Surrogate-model predictions

Within surrogate HSE06, Ba_i diffusion in silicon nitride (Si3N4) [P6_3/m] (β-phase, +2 charge state) is found to have a migration barrier of 0.19 eV.
Silicon-site copper complexed with a fluorine interstitial in low quartz (silica) was studied in estimated HSE06, where its E_bind for Cu_Si′ + F_i^{×} → (Cu_Si-F_i)′ (positive if bound) equals 1.48 eV.
Zirconium-site lanthanum complexed with oxygen-site sulfur in HZO (HfZrO4) [Pc] (ordered alloy) was studied in ML-estimated HSE06 (remark: shallow levels aren't counted), where its (+7/+5) defect level above the top of the valence band equals 0.64 eV.
N on S's site next to Sn on W's site in 2H-WS2 [P63/mmc] was studied in ML-HSE06, where its E_bind for N_S^{×} + Sn_W^{×} → (N_S-Sn_W)^{×} (positive if bound) equals 0.13 eV.
Copper-site antimony complexed with copper-site tantalum in cuprous oxide (Cu2O) [Pn-3m] was studied in ML-estimated HSE06 (remark: shallow levels aren't counted), where its (+1/0) defect level above the top of the valence band equals 1.61 eV.
Hafnium-site tin complexed with a beryllium interstitial in ferroelectric orthorhombic hafnium oxide was studied in ML-estimated HSE06, where its E_bind for Sn_Hf^{×} + Be_i^{×} → (Sn_Hf-Be_i)^{×} (positive if bound) equals 0.85 eV.
Within estimated HSE06, Cl on Si's site next to Se on Si's site in diamond cubic Si [Fd-3m] is found to have an E_bind for Cl_Si^{×} + Se_Si^{×} → (Cl_Si-Se_Si)^{×} (positive if bound) of 2.4 eV.
Phosphorus-site sulfur complexed with a gallium-site vacancy in zinc-blende gallium phosphide was studied in ML-estimated HSE06 (remark: shallow levels aren't counted), where its (−1/−2) defect level above the top of the valence band equals 0.79 eV.